Output of a DFT surrogate for real and hypothetical materials (not first-principles results):

Calculations on the (112) surface of Pr2Ni2Sn in Immm with ML-r2SCAN yield a r2SCAN Ead(H2O) of -0.82 eV.